Estimates, from a fitted model

For each compound: ML-estimated polycrystalline Poisson's ratio; ML-estimated thermal conductivity κ [W/mK]; ML-estimated Debye θ [kelvins]; ML-estimated bulk modulus [GPa]
CaW<sub>2</sub>O<sub>7</sub>: 0.26 2.5 280 46.9
F<sub>2</sub>: 0.27 2.3 157 4.01
cubic V<sub>3</sub>W<sub>2</sub>C<sub>4</sub>N [Fm-3m]: 0.25 21 621 339
Zr2.32Ni2Sn0.68: 0.32 11 328 141
SrCdNi<sub>2</sub>Bi<sub>2</sub>: 0.30 18 199 61
AsEr2: 0.25 7.7 262 80
Zr<sub>0.2</sub>Ti<sub>0.8</sub>C<sub>0.994</sub>: 0.19 34 850 233
Ti<sub>2</sub>AlC<sub>0.7</sub>N<sub>0.3</sub>: 0.19 30 703 150
Pr<sub>2</sub>Cr<sub>17</sub>: 0.28 9 414 134
Ca2CuN2Cl: 0.28 4.4 361 68
Lu2N: 0.24 17 299 116
Y<sub>3</sub>AlO: 0.24 21 385 88
Sr4Pr4TaO: 0.27 0.9 156 29.6
La<sub>7</sub>Ho<sub>2</sub>TaTi<sub>6</sub>O<sub>28</sub>: 0.30 1.5 446 151
Sr0.92Ni4Sb8.97Sn3.03: 0.27 12 262 79
Cu(HS)<sub>2</sub>: 0.32 3.5 289 30.9
plumbic iodide: 0.29 0.45 96.7 10.8
dithallium trisulfide: 0.32 0.74 142 23.9
CaSc<sub>2</sub>Al<sub>2</sub>O<sub>7</sub>: 0.28 3.3 673 163
Ag<sub>5</sub>Sn: 0.37 64 201 88
HfCoGe: 0.28 5.4 351 168
Ba3Sn4: 0.27 0.9 171 31.8
Al<sub>15</sub>Ge<sub>4</sub>Rh<sub>3</sub>: 0.25 23 424 106
Na15CeCo4Si6As18: 0.28 1.4 251 38.8
Ni<sub>3</sub>GaB<sub>2</sub>: 0.31 33 477 202
TbSiAg<sub>2</sub>: 0.30 18 266 91
V<sub>2</sub>SmS: 0.27 5.6 340 113
Bi0.64Sb1.36O3 [R-3m]: 0.21 1.5 248 40.1
LiEu: 0.24 16 164 13.7
Bi<sub>0.37</sub>As<sub>1.63</sub>Se<sub>3</sub>: 0.26 0.73 186 28.4